Estimates from a network trained on simulations for known or invented materials

We ran ML-r²SCAN on manganese gallium copper silicide (Mn10Ga3Cu15Si2) (space group P-31m, no. 162) and found that its ΔEf is -0.11 eV per atom.
When Hf48Ta7FeW8 (space group Amm2) is calculated with ML-r²SCAN, the ΔEf is 0.03 eV per atom.
We ran ML-HSE on CaLaGaGeN4 (space group P2_1, no. 4) and found that its ΔEf is -0.79 eV per atom.
We ran ML-r²SCAN on Cs4GeO4 (space group P-43n, no. 218) and found that its ΔEf is -1.72 eV per atom.
We ran ML-r²SCAN on AcAsON2 (space group P4mm, no. 99) and found that its ΔEf is -1.25 eV per atom.
We ran ML-r²SCAN on PdZn15P32 (space group P1) and found that its ΔEf is -0.28 eV per atom.
We ran ML-r²SCAN on Li3Mg13Al13As4Se8S20 (space group P-42m, no. 111) and found that its ΔEf is -1.34 eV per atom.
When the Ca-Pd-Bi compound CaPd6Bi (space group P-6m2, no. 187) is calculated with ML-r²SCAN, the ΔEf is -0.39 eV per atom.
We ran ML-HSE on lithium scandium silver selenide (Li2Sc3AgSe6) (space group C2, no. 5) and found that its ΔEf is -1.61 eV per atom.
When AlSiO(BO3) (space group Pnma, no. 62) is calculated with ML-r²SCAN+U, the ΔEf is -2.69 eV per atom.
We ran ML-r²SCAN on hafnium tantalum nitride (Hf5Ta3N12) (space group Pm, no. 6) and found that its ΔEf is -1.55 eV per atom.
We ran ML-r²SCAN on the Ti-W-Au compound Ti4WAu3 (space group P4/mmm, no. 123) and found that its ΔEf is -0.33 eV per atom.
We ran ML-r²SCAN+rVV10 on Na3HSeS (space group P4_2/nbc, no. 133) and found that its ΔEf is -1.07 eV per atom.
We ran ML-r²SCAN+U+rVV10 on CdCoSe3 (space group R-3) and found that its ΔEf is -0.29 eV per atom.
When K2RbLaCu2N2O10 (space group C2/c, no. 15) is calculated with ML-r²SCANh, the ΔEf is -1.45 eV per atom.
When V15Ag2Ge15Pd4 (space group C2/m) is calculated with ML-r²SCAN, the ΔEf is -0.30 eV per atom.